{"compound": "NiGaCd2", "space_group": "Amm2, #38", "method": "ML-r2SCAN meta-GGA", "plasma frequency [eV]": 6.1}
{"compound": "Pt6Ti3Mg5Sr6(10-10)", "space_group": "P-62m, #189", "method": "ML-r2SCAN+rVV10", "surface energy [J/m2]": 0.9}
{"compound": "CaNa4P6O18(010)", "space_group": "C2/m, #12", "method": "ML-r2SCAN meta-GGA", "ionization energy [eV]": 7.1}
{"compound": "a-Zr0.69Ta0.18Lu0.13O2.025", "method": "ML-r2SCAN meta-GGA", "remark": "a learned potential made the glass", "static dielectric constant": 22}
{"compound": "Fe0.63Cu0.14B0.23 metallic glass", "method": "ML-r2SCAN meta-GGA", "remark": "a learned potential made the glass", "density [g/cm³]": 7.4}
{"compound": "Cr3Se4O12F", "space_group": "P63, #173", "method": "ML-r2SCAN meta-GGA", "hole mass [m_e]": 15}
{"compound": "CaZnGe2N4", "space_group": "I-4", "method": "ML-r2SCAN meta-GGA", "static dielectric constant": 13}
{"compound": "TiC(001) with an Ir(001) overlayer", "method": "ML-r2SCAN+rVV10", "remark": "this method failed a lab check", "work of separation [J/m²]": 4.1}
{"compound": "Fe0.84Si0.08P0.08 metallic glass", "method": "ML-r2SCAN meta-GGA", "remark": "a learned potential made the glass", "density [g/cm³]": 7.2}
{"compound": "P63/mmc Pm(0001) on I4/mcm CuAl2(101)", "method": "ML-r2SCAN+rVV10", "remark": "this method failed a lab check", "work of separation [J/m²]": 2.7}
{"compound": "CaIn3Ge4", "space_group": "P3m1", "system": "(11-20) surface", "method": "ML-DFT (PBEsol)", "surface energy [J/m2]": 0.7}
{"compound": "TcW8Si", "space_group": "Pmma, #51", "method": "ML-r2SCAN meta-GGA", "shear modulus [GPa]": 154}